{"formula": "LiI(110) surface", "sg": "F4̄3m", "xc": "ML-DFT-r2SCAN", "E_vac − E_VBM [eV]": 6.90}
{"formula": "Sr₂Mg₂As₂S(001) surface", "sg": "I4/mmm", "xc": "ML-DFT-r2SCAN", "E_vac − E_VBM [eV]": 3.23}
{"formula": "Mn₃Cd₃P₄O₁₆(021̄) surface", "sg": "P1̄", "xc": "ML-DFT-r2SCAN", "E_vac − E_VBM [eV]": 5.89}
{"formula": "La₄LiBa₄SbSe₁₂(101̄) surface", "sg": "P2₁/c", "xc": "ML-r2SCAN+D4", "E_vac − E_VBM [eV]": 4.51}